According to ML-r2SCAN+rVV10, tetragonal MgH2(110) on top of orthorhombic Ba3P4(010) (remark: this method failed a lab check) has a work of interfacial separation of 0.63 J/m2.
At the ML-r2SCAN+rVV10 level, tetragonal YSi2(001) on top of chalcopyrite CaGeN2(110) (remark: this method failed a lab check) shows a work of interfacial separation of 1.76 J/m2.
At the ML-r2SCAN+rVV10 level, orthorhombic InGaN2(100) [wurtzite (11-20)] on top of cubic BaSnO3(100), coincidence cell 2 (remark: this method failed a lab check) shows a work of interfacial separation of 2.72 J/m2.
At the ML-r2SCAN+rVV10 level, B2 YAg(100) on top of orthorhombic Zn2SnO4(100) [spinel (110)] (remark: this method failed a lab check) shows a work of interfacial separation of 4.25 J/m2.
At the ML-r2SCAN+rVV10 level, orthorhombic YAlO3(110) on top of rhombohedral SrSn2As2(0001) (remark: this method failed a lab check) shows a work of interfacial separation of 0.49 J/m2.
At the ML-r2SCAN+rVV10 level, cubic ScSe(100) on top of α-B6O(10-11) (remark: this method failed a lab check) shows a work of interfacial separation of 2.50 J/m2.
According to ML-r2SCAN+rVV10, cubic ScPd3(111) on top of orthorhombic Sr2PdO3(001) (remark: this method failed a lab check) has a work of interfacial separation of 1.39 J/m2.
At the ML-r2SCAN+rVV10 level, cubic ZrN(100) on top of tetragonal Ba4As2O(001) (remark: this method failed a lab check) shows a work of interfacial separation of 0.73 J/m2.
According to ML-r2SCAN+rVV10, Pnma Rb2ZnCl4(011) on Fd-3m Si(100), fit 4 (remark: this method failed a lab check) has a work of interfacial separation of 0.55 J/m2.
According to ML-r2SCAN+rVV10, orthorhombic Ag2SeO4(011) on top of cubic Laves phase PrPt2(100) (remark: this method failed a lab check) has a work of interfacial separation of 3.23 J/m2.
At the ML-r2SCAN+rVV10 level, P63/mmc Hf2S(0001) on P6/mmm TaB2(10-11) (remark: this method failed a lab check) shows a work of interfacial separation of 4.24 J/m2.
At the ML-r2SCAN+rVV10 level, perovskite LaLuO3(100) on top of rhombohedral Al2O3(01-12) (remark: this method failed a lab check) shows a work of interfacial separation of 2.03 J/m2.
At the ML-r2SCAN+rVV10 level, fcc Pd(110) on top of MgPbCl3(100) (Pm-3m) (remark: this method failed a lab check) shows a work of interfacial separation of 1.37 J/m2.
According to ML-r2SCAN+rVV10, cubic Ni3Ge(100) on top of orthorhombic LaYO3(100) (remark: this method failed a lab check) has a work of interfacial separation of 1.90 J/m2.
At the ML-r2SCAN+rVV10 level, Pnnm CuSe2(101) on Fm-3m LiCl(100), fit 2 (remark: this method failed a lab check) shows a work of interfacial separation of 0.25 J/m2.
At the ML-r2SCAN+rVV10 level, rhombohedral RbLuO2(0001) on top of trigonal TiTe2(0001) (remark: this method failed a lab check) shows a work of interfacial separation of 0.44 J/m2.